Output of a DFT surrogate.

WIr/CdTe(001) metal-semiconductor junction | ML-r²SCAN with HSE06 band edges (remark: this method failed a lab check) | electron barrier height 0.6 eV
triclinic Al2Os3Ru3MgSi7 (No. 2) | ML-r²SCAN+rVV10 | electron effective mass 1.0 m0
WGe2/ZnO(0001) metal-semiconductor junction | ML-r²SCAN with HSE06 band edges (remark: this method failed a lab check) | electron barrier height 0.0 eV
orthorhombic barium calcium dysprosium oxide (BaCaDy4O8) (No. 26) | ML-PBE0 (remark: without LO-TO splitting) | ω_max(Γ) 632 cm-1